These calculated values have been blurred a little, so none is exact.

Evaluating the E(Ge site, interior of Ge) − E(main interface site) for Pb substituting for Ge or Si at the Ge/Si(110) heterointerface (1.59×10¹⁴ per cm²) with approximate DFT-r2SCAN gives about -0.04 eV.
Question: For a Ge atom occupying an Y lattice site neighboring an Y monovacancy in cubic Y2O3 (Ia-3, no. 206) (remark: the host may rearrange around Ge_Y–v_Y(0)), what is the complex binding energy for neutral defects (energy cost of separating the pair) in approximate DFT-HSE06? Answer: about 3.70 eV.
For Ni_i diffusion in zinc-blende BN (F-43m, no. 216, q = 0), the E_mig for 3D diffusion at the approximate DFT-HSE06 level of theory is 1.12 eV.
Note on V_Ge-mediated Y_Ge diffusion in rutile GeO2 (P42/mnm, no. 136, q = -5) (remark: The guest and the vacancy have formal charges of one sign, so they may repel, and be kept together only by the definition): upper limit of the migration energy for three-dimensional diffusion with approximate DFT-r2SCAN is about 3.16 eV.
With the approximate DFT-r2SCAN functional, the grain boundary segregation free energy for the Ir host with Na solute at T = 700 K works out to -0.9 eV.
The E_mig for 3D diffusion for V_Ge-mediated Sn_Ge diffusion in diamond-cubic Ge (Fd-3m, no. 227, q = -1, unpaired electrons: 1) (remark: At the lowest form or the saddle a carrier is only weakly bound, and spreads over much of the supercell; The program warned of excitonic_instability at the lowest form or on the highest hop, so an electronic state may not be the lowest), according to approximate DFT-HSE06, is about 0.91 eV.
The table lists the approximate DFT-r2SCAN complex binding energy for Cl_S⁰ + F_S⁰ → (Cl_S-F_S)⁰ (energy cost of separating the pair) for a Cl atom occupying a S lattice site neighboring a F atom occupying a S lattice site in 2H-MoS2 (P63/mmc, no. 194) as about 0.2 eV.
For a Li atom occupying a Zn lattice site neighboring a N atom occupying an O lattice site in InGaZnO4 (P2/m, no. 10, an ordered alloy) (remark: N_O(+4) may not be converged), approximate DFT-HSE06 gives the complex binding energy for Li_Zn⁻ + N_O⁴⁺ → (Li_Zn-N_O)³⁺ (energy cost of separating the pair) as about 0.71 eV.
In the approximate HSE06 (VASP, unrelaxed, spin: True) description of As replacing Si in atomic plane 2 of the interface between amorphous Ti0.50Si0.50 and Si (site 7, coordinated to 2 Ti and 4 Si, wide sample 1), the impurity segregation energy from the bulk is -0.36 eV.
For reference, the approximate DFT-HSE06 energy of segregation from the silicon interior to the interface for substitutional Sb on Ge or Si sites at the Si0.5Ge0.5/Si(110) interface (1.19×10¹⁴ per cm²) (remark: the alloy is an ordered stand-in) is -0.02 eV.
For reference, the approximate DFT-HSE06 complex binding energy for Fermi energy at the valence band edge (energy cost of separating the pair) for the In–vacancy pair in diamond cubic Si is 2.2 eV.
Evaluating the (2-/-) thermodynamic transition level below the conduction band edge for a Mg atom occupying a Si lattice site neighboring a Ti atom occupying a Si lattice site in 4H-SiC with approximate DFT-HSE06 gives 2.28 eV.
The approximate DFT-r2SCAN result for the E(d = 4.36 Å) − E(nearest pair) for q = 0 (lowest found) of a B atom occupying a C lattice site neighboring a N atom occupying a C lattice site in zinc-blende SiC is 0.08 eV.
